Values estimated by a neural network for known or invented materials.

Al1 Bi1 K1(001) in #14, from the bulk band edges / ML-HSE06 / ionization energy 2.91 eV
Cd2ZnS3 in Imm2, F on S's site / an ML model of the study of a defect (r²SCAN, against HSE06's band edges) (remark: further charges may be stable) / mid-gap defect formation energy in the most favourable chemical-potential limit 0.53 eV
Cd2 Mg1 S1 Se2 in #9 / ML-r2SCAN / high-frequency dielectric constant 5.26
Be2AuAlTe4 in I-42m, interstitial B / an ML model of the study of a defect (r²SCAN, against HSE06's band edges) (remark: further charges may be stable) / mid-gap defect formation energy in the most favourable chemical-potential limit 3.54 eV
Ti₂AlN/In₂AsP(001) stack / ML-r2SCAN / specific interfacial energy -0.61 J/m²
Ba3 Hf1 In12 in #156 / ML-r2SCAN / predicted band gap 0.00 eV
amorphous 76.4TiO₂·18.8BaO·4.7Al₂O₃ / ML-r2SCAN (remark: a learned potential made the glass) / total dielectric constant (electronic + ionic) 22.6
amorphous 54SiO₂·36MgO·10HfO₂ / ML-r²SCAN+rVV10 (remark: a learned potential made the glass) / formation energy relative to the pure elements -3.06 eV atom⁻¹
ZnSe₀.₈₁₂₅Te₀.₁₈₇₅–InP heterointerface (substrate: Hg₀.₄₃₇₅Mg₀.₅₆₂₅Se(001)) / ML-HSE06+SOC (remark: this method failed a lab check) / band offset CBM(second layer) − CBM(first layer) -0.34 eV
Bi10 Mo3 O24 in #5, Hᵢ / ML-r²SCAN with HSE06 band edges (remark: further charges may be stable) / (0/1+) CTL above the VBM 2.78 eV
SnGeS3 in P21/c, Tb on Ge's site / ML-r²SCAN+rVV10 with HSE06 band edges (remark: further charges may be stable; 4f levels left out) / (1−/0) CTL above the VBM 0.25 eV
Ag6 F24 K6 Re1 Tc1 in #2 / ML-r2SCAN / E_f -2.24 eV atom⁻¹